A fitted model's guesses for known or invented materials (not calculations)

When La2MgSnO6 [R-3] is calculated with ML-DFT (r2SCAN), the mean lattice thermal conductivity with one isotope of each element at 300 K by the Boltzmann equation in r2SCAN is 2.24 W/(m K).